Calculated results with some random noise added

With approximate HSE06, we obtain for the F_O-Ga_Mg pair in rock-salt MgO a E_B (neutral) of 2.29 eV.
Calculations on the first-neighbour pair formed by O substituting for F and F at an interstitial site in CaF2 (Fm-3m) with approximate HSE06 (remark: O_F–F_i(-2) is lower with its parts further apart) yield an energy lowering upon pairing, O_F(-1) + F_i(-1) → O_F–F_i(-2) of -0.46 eV.
Calculations on a complex of substitutional Ti on the Hf site and the Y_Hf substitutional defect at nearest-neighbour separation in HfZrO4 (Pc) (an ordered alloy) with approximate HSE06 yield a Fermi-level-dependent binding energy at mid-gap of 0.56 eV.
With approximate HSE06, we obtain for the C_O-H_i pair in monoclinic HfO2 (P21/c) a charge-conserving binding energy for C_O(-2) + H_i(+1) → C_O–H_i(-1) of 2.53 eV.
With approximate HSE06, we obtain for a vacancy of Al next to a vacancy of O in alpha-Al2O3 (R-3c) (remark: v_Al can rearrange into a lower defect) a binding energy for all-neutral constituents of 7.31 eV.
Calculations on the Li_Zn-N_Se complex in zinc-blende ZnSe with approximate HSE06 yield a binding energy associated with Li_Zn(-1) + N_Se(-1) + h⁺ → Li_Zn–N_Se(-1) of 0.46 eV.
Calculations on F in place of one O atom paired with a F atom occupying an O site in rhombohedral LaAlO3 with approximate HSE06 yield a binding energy with the Fermi level at mid-gap of -0.54 eV.
With approximate HSE06, we obtain for C occupying one O site with one F atom in place of a host O atom as its nearest neighbour in c-In2O3 a fixed-charge binding energy for C_O(+2) + F_O(+1) + 2 e⁻ → C_O–F_O(+1) of 0.22 eV.
With approximate HSE06, we obtain for Ga occupying one Si site next to the S_C substitutional defect in 4H-SiC an association energy for Ga_Si(-1) + S_C(+1) → Ga_Si–S_C(0) of 0.95 eV.
With approximate HSE06, we obtain for the nearest-neighbour configuration of a vacancy left by a missing Si atom and Sn substituting for Si in α-quartz SiO2 (P3221) (remark: Sn_Si–v_Si(-4) may not be converged; Sn_Si–v_Si can rearrange into a lower defect; v_Si(-4) may not be converged) a charge-conserving binding energy for Sn_Si(0) + v_Si(-4) → Sn_Si–v_Si(-4) of 1.62 eV.
With approximate HSE06, we obtain for a nearest-neighbor pair of a vacancy on the oxygen site and substitutional titanium on the gallium sublattice in β-Ga2O3 a fixed-charge binding energy for Ti_Ga(0) + v_O(0) → Ti_Ga–v_O(0) of -0.27 eV.
With approximate HSE06, we obtain for a fluorine atom occupying a nitrogen site paired with oxygen replacing a nitrogen atom in wurtzite GaN a defect-pair binding energy for F_N(+2) + O_N(+1) → F_N–O_N(+3) of -0.66 eV.
Calculations on As on Ga's site next to N on As's site in zinc-blende GaAs with approximate HSE06 yield a pair binding energy for a Fermi level at the valence band's top of -0.21 eV.
Calculations on one F atom in an interstitial position immediately neighbouring Hf at a site normally held by Zr in monoclinic ZrO2 with approximate HSE06 (remark: Hf_Zr–F_i can rearrange into a lower defect; F_i can rearrange into a lower defect) yield a reaction energy gain for Hf_Zr(0) + F_i(-1) → Hf_Zr–F_i(-1) of -0.41 eV.
Calculations on the Si_Ga-Sn_In complex in CuAu-I ordered InGaAs2 (an ordered alloy) with approximate HSE06 yield a binding energy (positive if they attract) (Fermi level at the valence band's top) of -0.46 eV.
Calculations on the O_P-O_P pair in zinc-blende GaP with approximate HSE06 yield a reaction energy gain for O_P(+1) + O_P(+1) → O_P–O_P(+2) of 0.11 eV.
With approximate HSE06, we obtain for the first-neighbour pair formed by one N atom in place of a host O atom and one Y atom in place of a host Ti atom in anatase TiO2 (I41/amd) (remark: N_O–Y_Ti(+6) may not be converged; the host may rearrange around N_O–Y_Ti(+6); the host may rearrange around N_O(+7); N_O(+7) may not be converged) a binding energy of the pair in charge state +6 of -0.22 eV.
Calculations on Be on the Al sublattice paired with the Ca-on-Al substitution at nearest-neighbour distance in wurtzite AlN with approximate HSE06 yield a reaction energy gain for Be_Al(0) + Ca_Al(0) → Be_Al–Ca_Al(0) of 0.95 eV.
With approximate HSE06, we obtain for a complex of a single Nb atom replacing W and a vacancy on the W sublattice at nearest-neighbour separation in bulk 2H-WSe2 an energy lowering upon pairing, Nb_W(-1) + v_W(-2) → Nb_W–v_W(-3) of 0.25 eV.
With approximate HSE06, we obtain for interstitial H beside a missing Sb atom in zinc-blende GaSb (remark: v_Sb–H_i can rearrange into a lower defect; v_Sb can rearrange into a lower defect) a binding energy (positive if they attract) (v_Sb(+1) + H_i(+1) → v_Sb–H_i(+2)) of 1.47 eV.
With approximate HSE06, we obtain for Mg in place of one C atom next to Si substituting for C in diamond a binding energy of the neutral pair of 2.32 eV.
With approximate HSE06, we obtain for a nearest-neighbor pair of N at an O site and substitutional F on the O sublattice in rutile GeO2 a complex binding energy for total charge +1 of 0.35 eV.
With approximate HSE06, we obtain for a P atom occupying a Si site next to the Zr vacancy in zircon, ZrSiO4 (remark: P_Si–v_Zr can rearrange into a lower defect) a binding energy (positive if they attract) (P_Si(+1) + v_Zr(-2) → P_Si–v_Zr(-1)) of 0.92 eV.
With approximate HSE06, we obtain for the nearest-neighbour pair of a vacancy left by a missing Sn atom and an empty O lattice site in rutile SnO2 (remark: v_O–v_Sn(+2) can rearrange into a lower defect; the host may rearrange around v_O–v_Sn(+2); a lower state of v_O–v_Sn(+2) may be missing; v_O–v_Sn can rearrange into a lower defect; v_Sn(0) can rearrange into a lower defect; the host may rearrange around v_Sn(0); v_Sn can rearrange into a lower defect) a binding energy (positive if they attract) (Fermi level at the valence band's top) of 2.47 eV.